Values estimated by a neural network (not first-principles results)

formula; space group; theory; lowest principal unscreened plasma frequency [eV]
Ti3Os; Pm-3n; ML-DFT (r2SCAN); 3.13
La2Mn15Zn13Sn3Au6; P1; ML-DFT (r2SCAN); 1.81
Ruddlesden-Popper Sr4Ru3O10; I4/mmm; ML-DFT (r2SCAN); 0.36
Ir2RhZn8; P4/mmm; ML-DFT (r2SCAN); 4.77
ZrAuSn2; P4/nmm; ML-DFT (r2SCAN); 3.72
La2Ge2P3; C2/m; ML-DFT (r2SCAN); 1.25
FePd2Au; I4/mmm; ML-DFT (r2SCAN); 5.53
BiNb15N20; Cm; ML-DFT (r2SCAN); 1.16